crystal, space group, theory, formation energy from the elements [eV atom⁻¹]
ThGa3SiGe2Ir12, R3m, ML-r2SCAN meta-GGA, -0.4